Compound	Symmetry	System	Functional	Remark	(+/0) CTL above the VBM [eV]
BeSnAsP	I212121	Al on Be's site	ML-DFT-HSE06	further charges may be stable	1.3
beryllium arsenide BeAs2	C2/c, monoclinic	point defect V_As	ML-r2SCAN with HSE06 band edges	further charges may be stable	0.3
K3Al2As3	P21/m	Mn on Al's site	ML-r2SCAN+rVV10 with HSE06 band edges	further charges may be stable	0.3
Sr(SCO)2	C2/c, monoclinic	point defect H_i	ML-DD-RSH-CAM	further charges may be stable	2.9
lanthanum copper gallium sulfide La2CuGaS5	Cmc21, orthorhombic	point defect Mg_Ga	ML-DFT-HSE06	further charges may be stable	0.1
CdGeAs2	I-42d, tetragonal	point defect Ge_As	ML-DD-RSH-CAM	further charges may be stable	0.0
Cd2GeSiP4	C2/m, monoclinic	point defect As_Ge	ML-DFT-HSE06	further charges may be stable	1.1
cesium lead hafnium oxide Cs2PbHf2O6	P21/c, monoclinic	point defect V_O	ML-DD-RSH-CAM	further charges may be stable	3.7